Machine-learning estimates for known or invented materials (not simulated directly).

According to ML-r2SCAN, LaMg3Ga2 (space group P6/mmm) has a light transmittance τv of a 10 nm layer of 20.2 %.
At the ML-r2SCAN level, tetragonal ZrSiRu2 (space group I4/mmm) shows a light transmittance τv of a 10 nm layer of 18.7 %.
According to ML-r2SCAN, hexagonal Zn2Sr3Ru2 (space group P63mc) has a light transmittance τv of a 10 nm layer of 31.5 %.
According to ML-r2SCAN+U, tetragonal BaAc2Mn2O7 (space group I4/mmm) has a light transmittance τv of a 10 nm layer of 83.4 %.